{"compound": "Si0.69Al0.31O1.411N0.289 glass", "method": "ML-r2SCAN+rVV10", "remark": "a learned potential made the glass", "density (d) [g cm⁻³]": 2.60}
{"compound": "(PbO)0.637(Bi2O3)0.274(WO3)0.089 glass", "method": "ML-r2SCAN+rVV10", "remark": "a learned potential made the glass", "density (d) [g cm⁻³]": 8.21}
{"compound": "Ta55Hf40N5 glass (at.%)", "method": "ML-r2SCAN", "remark": "a learned potential made the glass", "density (d) [g cm⁻³]": 14.87}
{"compound": "amorphous Mg56Ba29Co15 oxide", "method": "ML-r2SCAN+rVV10", "remark": "a learned potential made the glass", "density (d) [g cm⁻³]": 4.35}
{"compound": "Ge23Sb46Te24Se7 glass (at.%)", "method": "ML-r2SCAN+rVV10", "remark": "a learned potential made the glass", "density (d) [g cm⁻³]": 5.79}
{"compound": "amorphous Ga46Al44In10 oxide", "method": "ML-r2SCAN+rVV10", "remark": "a learned potential made the glass", "density (d) [g cm⁻³]": 4.56}
{"compound": "amorphous Ta43W34La23 oxide", "method": "ML-r2SCAN+rVV10", "remark": "a learned potential made the glass", "density (d) [g cm⁻³]": 6.62}
{"compound": "As25Te46Se29 glass (at.%)", "method": "ML-r2SCAN+rVV10", "remark": "a learned potential made the glass", "density (d) [g cm⁻³]": 5.13}
{"compound": "Si0.37Sr0.29La0.23Al0.11O0.738N0.535 glass", "method": "ML-r2SCAN+rVV10", "remark": "a learned potential made the glass", "density (d) [g cm⁻³]": 4.39}
{"compound": "(ZrO2)0.77(MgO)0.23 glass", "method": "ML-r2SCAN+rVV10", "remark": "a learned potential made the glass", "density (d) [g cm⁻³]": 5.10}
{"compound": "non-crystalline Mo62Zn20Al15W3 (at.%)", "method": "ML-r2SCAN", "remark": "a learned potential made the glass", "density (d) [g cm⁻³]": 8.83}
{"compound": "amorphous Zr53Si30La17 oxide", "method": "ML-r2SCAN+rVV10", "remark": "a learned potential made the glass", "density (d) [g cm⁻³]": 4.76}
{"compound": "As24Te46Se30 glass (at.%)", "method": "ML-r2SCAN+rVV10", "remark": "a learned potential made the glass", "density (d) [g cm⁻³]": 5.12}
{"compound": "amorphous Y76Ti24 oxide", "method": "ML-r2SCAN+rVV10", "remark": "a learned potential made the glass", "density (d) [g cm⁻³]": 4.92}
{"compound": "(Al2O3)0.7(Na2O)0.118(GeO2)0.182 glass", "method": "ML-r2SCAN+rVV10", "remark": "a learned potential made the glass", "density (d) [g cm⁻³]": 3.21}
{"compound": "amorphous As22Ti25S53", "method": "ML-r2SCAN+rVV10", "remark": "a learned potential made the glass", "density (d) [g cm⁻³]": 3.36}
{"compound": "(Bi2O3)0.439(WO3)0.561 glass", "method": "ML-r2SCAN+rVV10", "remark": "a learned potential made the glass", "density (d) [g cm⁻³]": 7.52}
{"compound": "amorphous Ti65Zr35", "method": "ML-r2SCAN", "remark": "a learned potential made the glass", "density (d) [g cm⁻³]": 5.39}
{"compound": "(B2O3)0.389(Al2O3)0.265(K2O)0.115(CaO)0.23 glass", "method": "ML-r2SCAN+rVV10", "remark": "a learned potential made the glass", "density (d) [g cm⁻³]": 2.36}
{"compound": "non-crystalline Co49Fe28Nb12P11 (at.%)", "method": "ML-r2SCAN", "remark": "a learned potential made the glass", "density (d) [g cm⁻³]": 8.14}
{"compound": "amorphous In61Al18Si13Ga8 oxide", "method": "ML-r2SCAN+rVV10", "remark": "a learned potential made the glass", "density (d) [g cm⁻³]": 5.58}
{"compound": "amorphous Zr68Sc32 oxide", "method": "ML-r2SCAN+rVV10", "remark": "a learned potential made the glass", "density (d) [g cm⁻³]": 5.05}
{"compound": "Si0.77B0.23O0.514N0.914 glass", "method": "ML-r2SCAN+rVV10", "remark": "a learned potential made the glass", "density (d) [g cm⁻³]": 2.67}
{"compound": "amorphous Al56Se18Ca16Ta10 oxide", "method": "ML-r2SCAN+rVV10", "remark": "a learned potential made the glass", "density (d) [g cm⁻³]": 4.07}
{"compound": "non-crystalline W58Ta36Y6 (at.%)", "method": "ML-r2SCAN", "remark": "a learned potential made the glass", "density (d) [g cm⁻³]": 15.99}
{"compound": "In19As44Se37 glass (at.%)", "method": "ML-r2SCAN+rVV10", "remark": "a learned potential made the glass", "density (d) [g cm⁻³]": 5.13}
{"compound": "amorphous Bi73La27 oxide", "method": "ML-r2SCAN+rVV10", "remark": "a learned potential made the glass", "density (d) [g cm⁻³]": 7.60}
{"compound": "non-crystalline Cu76Ir14Al10 (at.%)", "method": "ML-r2SCAN", "remark": "a learned potential made the glass", "density (d) [g cm⁻³]": 10.24}
{"compound": "(WO3)0.81(HfO2)0.19 glass", "method": "ML-r2SCAN+rVV10", "remark": "a learned potential made the glass", "density (d) [g cm⁻³]": 5.78}
{"compound": "(SnO2)0.44(ZnO)0.32(MgO)0.2(WO3)0.04 glass", "method": "ML-r2SCAN+rVV10", "remark": "a learned potential made the glass", "density (d) [g cm⁻³]": 5.91}
{"compound": "(HfO2)0.832(TiO2)0.116(La2O3)0.053 glass", "method": "ML-r2SCAN+rVV10", "remark": "a learned potential made the glass", "density (d) [g cm⁻³]": 8.58}
{"compound": "amorphous B64Si19Ti12Al5 oxide", "method": "ML-r2SCAN+rVV10", "remark": "a learned potential made the glass", "density (d) [g cm⁻³]": 2.18}